Wherever a method is named below, the value is a machine-learned estimate of what it would give, not a calculation or measurement. Some random noise has been added.

Checked the ML-predicted r2SCAN dopant segregation energy (positive if the dopant prefers the semiconductor interior to every interface site) for an interstitial sulfur atom at an interface site in the Ta5B6 (relaxed from COD 1511648)/Si(110) stack (remark: an idealized interface) and got -1.88 eV.
We consider one germanium atom in place of a host Si atom at the interface between Ir2Si and Si(111) (remark: an idealized interface), for which the ML-predicted r2SCAN segregation energy per atom (most stable interface position minus a position inside the semiconductor) is -0.1 eV.
Method: ML-predicted r2SCAN; property: interface segregation energy (lowest-energy interface site minus semiconductor bulk site); structure: WGe2 on Si(100) with nitrogen occupying one Si site at the interface (remark: an idealized interface); value: -2.1 eV.
Based on ML-predicted r2SCAN, the minimum segregation energy (interface minus semiconductor interior, at the most favourable site) for carbon on the Si sublattice sitting between the Be5Au film and the Si(100) surface (remark: an idealized interface) is estimated at -0.2 eV.
For indium occupying one Si site at the interface of Si(111) with an overlayer of Pt2Si (remark: an idealized interface), the ML-predicted r2SCAN segregation energy (dopant energy at the best interface site minus that inside the semiconductor) is -1.14 eV.
Using ML-predicted r2SCAN, we find that the segregation energy (final minus initial energy as the dopant leaves the semiconductor interior for the best interface site) for interstitial hydrogen at the interface that Si(110) forms with TiIr (relaxed from COD 1523519) (remark: an idealized interface) is -1.17 eV.
Evaluating the segregation energy per atom (most stable interface position minus a position inside the semiconductor) for the Hf5Ge3/Si(111) interface with the nitrogen interstitial (remark: an idealized interface) with ML-predicted r2SCAN gives -3.3 eV.
ML-predicted r2SCAN interface segregation energy for tin at a site normally held by Si at the TiNi/SiGe(110) interface (remark: an idealized interface): about -0.4 eV.
This section concerns the phosphorus-on-Si substitution placed at the Sc (hcp)-on-SiGe(110) interface (remark: an idealized interface), whose segregation energy per dopant atom in ML-predicted r2SCAN is -1.4 eV.
The short answer is that the ML-predicted r2SCAN dopant segregation energy (best interface site relative to the semiconductor interior, negative if the interface is preferred) for sulfur substituting for Si at the plane of contact between YSi and SiGe(100) (remark: an idealized interface) is -4.2 eV.
If you need the segregation energy (final minus initial energy as the dopant leaves the semiconductor interior for the best interface site) for interstitial sulfur at an interface site in the Mo3Si (A15)/Ge(111) stack (remark: an idealized interface), ML-predicted r2SCAN gives -1.83 eV.
The ML-predicted r2SCAN prediction for the bulk-to-interface transfer energy (dopant energy at the best interface site minus that in the semiconductor) of an interstitial nitrogen atom at the plane of contact between HfGe (FeB type) and Si(111) (remark: an idealized interface) is -1.4 eV.
